1. ordered Ba2.5Sr0.5WO6 (I41/a): ML-r²SCAN+rVV10 energy of formation -3.04 eV/atom
2. Fe6Al2B (211) surface (Fm-3m): ML-r²SCAN surface energy 2.14 J/m2
3. Hf0.6Ti0.4O2 gate dielectric on GaN: ML-r²SCAN with hybrid band edges (remark: a learned potential made the glass; this method failed a lab check) electron barrier 1.13 eV
4. ordered In0.875Ga0.125P (F-43m), Si atom occupying a Ga lattice site: ML-r²SCAN+rVV10 with HSE06 band edges (remark: further charges may be stable) transition level above valence band (+1/0) 1.41 eV